Machine-learning estimates, not calculations

Pb (110) (Fm-3m)/MoO2 (001) (P42/mnm) by surrogate r²SCAN+rVV10 → work of interfacial separation 0.95 J/m²
Pm-3m Fe4N(111) on P6/mmm La10Si8O3(10-10) by surrogate r²SCAN+rVV10 → work of interfacial separation 2.72 J/m²
ZrGe (110) (Pnma)/RbNdS2 (10-11) (R-3m) by surrogate r²SCAN+rVV10 (remark: this method failed a lab check: work of separation) → work of interfacial separation 0.74 J/m²
CuS2 (100) (Pa-3)/TaNi2 (001) (I4/mmm) by surrogate r²SCAN+rVV10 → work of interfacial separation 3.39 J/m²
Cr3C (001) (Pnma)/Cr2AlC (0001) (P63/mmc) by surrogate r²SCAN+rVV10 → work of interfacial separation 6.02 J/m²
Ag2ZnSiS4 (010) (Pc)/SrZnF4 (101) (I41/a) by surrogate r²SCAN+rVV10 → work of interfacial separation 0.57 J/m²
Pnma NiSi(001) on Pbam Ru5Si3(010) by surrogate r²SCAN+rVV10 → work of interfacial separation 4.17 J/m²
P4/mmm TiAl(001) on P4/nmm CaHCl(001) by surrogate r²SCAN+rVV10 (remark: this method failed a lab check: work of separation) → work of interfacial separation 0.53 J/m²
TbZn (100) (Pm-3m)/Fe (110) (Im-3m) by surrogate r²SCAN+rVV10 → work of interfacial separation 3.65 J/m²
P6/mmm SrPd5(10-10) on R3m MoS2(0001) by surrogate r²SCAN+rVV10 (remark: this method failed a lab check: work of separation) → work of interfacial separation 1.23 J/m²
Ir2Si (001) (Pnma)/YSi2 (101) (I41/amd) by surrogate r²SCAN+rVV10 → work of interfacial separation 3.54 J/m²
TaAs (001) (I41md)/CuInSe2 (110) (I-42d) by surrogate r²SCAN+rVV10 (remark: this method failed a lab check: work of separation) → work of interfacial separation 2.14 J/m²